Learned estimates of DFT results for possibly hypothetical materials.

compound & symmetry & functional & unscreened plasma energy (minimum over polarisation directions) [eV] \\
\hline
Pd₂Y₆Sr₉O₇ & Cmcm & ML-r2SCAN+rVV10 & 0.94 \\